{"formula": "(103)-oriented FeRh6Ir5 surface", "sg": "No. 71", "xc": "ML-r2SCAN", "adsorption energy of H by r2SCAN [eV]": -0.7}
{"formula": "amorphous Er0.6Sc0.4O1.5 on SiGe3", "xc": "ML-r2SCAN with hybrid band edges", "remark": "a learned potential made the glass; this method failed a lab check; 4f levels left out", "electron barrier [eV]": 2.4}
{"formula": "Nb3Pt on ZnO(0001)", "xc": "ML-r2SCAN", "interface energy [J/m²]": -1.2}
{"formula": "TaB (001)/TiO2 (100) [P4_2/mnm]", "xc": "ML-r2SCAN+rVV10", "remark": "this method failed a lab check", "work of separation [J/m²]": 2.1}
{"formula": "rock salt-type LiF (001) covered by Ag (001)", "xc": "ML-r2SCAN+rVV10", "remark": "this method failed a lab check", "work of separation [J/m²]": 0.4}
{"formula": "Si30Se70 glass", "xc": "an ML model of a learned potential", "density [g/cm³]": 3.1}
{"formula": "SrAl2SnS6", "sg": "No. 15", "xc": "ML-HSE06", "predicted band gap [eV]": 1.6}
{"formula": "BaSn0.5Ti0.5O3/CaHf0.25Ti0.75O3 heterojunction grown on SrTiO3(001)", "xc": "an ML model of a dielectric-dependent hybrid+SOC", "remark": "this method failed a lab check", "hole barrier from the first layer into the second [eV]": -0.2}
{"formula": "(101)-oriented Mg2IrCu surface", "sg": "No. 123", "xc": "ML-r2SCAN", "work function [eV]": 3.8}
{"formula": "(101)-oriented AgCuHgGeTe4 surface", "sg": "No. 9", "xc": "an ML model of the study of adsorption in HSE06 (starting from r2SCAN's structures)", "adsorption energy of O by HSE06 [eV]": 1.5}
{"formula": "BaTeSb2", "sg": "No. 129", "xc": "ML-r2SCAN+rVV10", "shear modulus [GPa]": 18}
{"formula": "LaNiAs2", "sg": "No. 119", "case": "La interstitial migration, path: the easiest", "xc": "ML-r2SCAN+rVV10 on a learned potential's paths", "migration barrier [eV]": 0.8}
{"formula": "Sn-doped Al at 900 K", "xc": "ML-r2SCAN", "free energy of segregation to grain boundaries [eV]": -0.6}
{"formula": "SrNbO2N", "sg": "No. 123", "xc": "ML-HSE06", "predicted band gap [eV]": 0.9}
{"formula": "(101)-oriented ScCuCr2 surface", "sg": "No. 63", "xc": "ML-r2SCAN+rVV10", "surface energy [J/m²]": 1.9}
{"formula": "Ag3(BF4)Te", "sg": "No. 215", "xc": "ML-HSE06", "predicted band gap [eV]": 2.3}
{"formula": "Y2Mo3O12", "sg": "No. 60", "xc": "ML-HSE06", "electronic permittivity": 2.7}
{"formula": "Fm-3m Cs2TeBr6(100) on R-3c TeO3(10-11)", "xc": "ML-r2SCAN+rVV10 with HSE06 band edges", "valence offset (film less substrate) [eV]": 2.1}
{"formula": "SrCuAsTe3", "sg": "P21/m", "xc": "ML-r2SCAN+rVV10", "predicted band gap [eV]": 0.4}
{"formula": "(100)-oriented Bi2O3 surface", "sg": "No. 62", "xc": "ML-RPBE", "adsorption energy of H by RPBE [eV]": 0.7}
{"formula": "Ba2HgSe5", "sg": "No. 62", "xc": "ML-r2SCAN+rVV10", "hole mass [m_e]": 1.7}
{"formula": "Na4NiCr3O8", "sg": "No. 166", "xc": "ML-r2SCAN+U", "formation energy [eV per atom]": -2.1}
{"formula": "Tl3Ag3P2Au4F24", "sg": "No. 15", "xc": "ML-r2SCAN", "electron effective mass [electron masses]": 5}
{"formula": "(023)-oriented LaBiSnS5 surface", "sg": "No. 26", "case": "from the bulk band edges", "xc": "ML-r2SCAN+rVV10", "ionization energy [eV]": 6.0}